Rough figures, taken from calculations and perturbed at random.

Going by approximate r2SCAN, the shift of the band offsets (In0.5Al0.5As less InP) for antimony substituted for arsenic or phosphorus at the interface between In0.5Al0.5As and the InP(001) substrate (0.72×10¹⁴ per cm²) should be -0.01 eV.
Q: What is the approximate r2SCAN shift of the band offsets (In0.5Al0.5P less In0.5Ga0.5P) for an interstitial hydrogen atom at the interface of In0.5Al0.5P grown on (001)-oriented In0.5Ga0.5P (1.55×10¹⁴ per cm²)? A: about -0.03 eV.
The approximate r2SCAN prediction for the shift of the band offsets (In0.5Ga0.5As less InP) of iron substituted for gallium or indium at the interface between In0.5Ga0.5As and the InP(001) substrate (1.43×10¹⁴ per cm²) is about 0.0 eV.
The approximate r2SCAN value of the shift of the band offsets (Al0.25Ga0.75N less GaN) for Sb_N at the Al0.25Ga0.75N/GaN(0001) interface (0.71×10¹⁴ per cm²) is -0.1 eV.
In this work, the shift of the band offsets (Si0.75Ge0.25 less Si) for a substitutional C impurity (Ge or Si site) at the Si0.75Ge0.25-on-Si(001) interface (1.69×10¹⁴ per cm²) (remark: the alloy is an ordered stand-in) at the approximate HSE06 level is 0.00 eV.
At the approximate HSE06 level, the shift of the band offsets (Si0.5Ge0.5 less Si) for a substitutional C impurity (Ge or Si site) at the Si0.5Ge0.5-on-Si(111) interface (1.95×10¹⁴ per cm²) (remark: the alloy is an ordered stand-in) is -0.06 eV.
The predicted shift of the band offsets (In0.5Ga0.5P less GaAs) for B in place of Ga or In at the interface of In0.5Ga0.5P on GaAs(001) (1.56×10¹⁴ per cm²), using approximate HSE06, is 0.0 eV.
The approximate HSE06 value of the shift of the band offsets (Ge less Si) for Pb replacing Ge or Si at the interface between Ge and the Si(111) substrate (1.95×10¹⁴ per cm²) is -0.01 eV.
In approximate r2SCAN, the shift of the band offsets (Si less Si0.75Ge0.25) associated with Pb in place of Ge or Si at the interface of Si on Si0.75Ge0.25(001) (1.66×10¹⁴ per cm²) (remark: the alloy is an ordered stand-in) is 0.00 eV.
The predicted shift of the band offsets (GaAs less Ge) for substitutional Pb on the Ge site at the GaAs/Ge(110) interface (1.46×10¹⁴ per cm²), using approximate HSE06, is about 0.05 eV.
When substitutional C on the Si site at the GaP/Si(001) interface (1.69×10¹⁴ per cm²) is treated with approximate r2SCAN, the shift of the band offsets (GaP less Si) is 0.03 eV.
[approximate r2SCAN] The shift of the band offsets (Si0.75Ge0.25 less Si) for a substitutional C impurity (Ge or Si site) at the Si0.75Ge0.25-on-Si(110) interface (0.6×10¹⁴ per cm²) (remark: the alloy is an ordered stand-in) is about 0.00 eV.
Checked the approximate r2SCAN shift of the band offsets (InAs less GaSb) for Al_Ga at the InAs/GaSb(001) interface (1.33×10¹⁴ per cm²) and got about 0.0 eV.
Estimated shift of the band offsets (In0.5Ga0.5As less InP) for an interstitial chlorine atom at the interface of In0.5Ga0.5As grown on (001)-oriented InP (1.43×10¹⁴ per cm²) (remark: a nearly equal site gives another shift) (approximate r2SCAN): about -0.11 eV.
Question: For Pb in place of Ge or Si at the interface of Si0.5Ge0.5 on Ge(001) (1.55×10¹⁴ per cm²) (remark: the alloy is an ordered stand-in), what is the shift of the band offsets (Si0.5Ge0.5 less Ge) in approximate r2SCAN? Answer: about 0.0 eV.
